Predictions of a model fitted to DFT for real and hypothetical materials (not simulated directly)

[an ML model of a learned potential] amorphous Al61La39 oxide: density (d) = 4.46 g/cc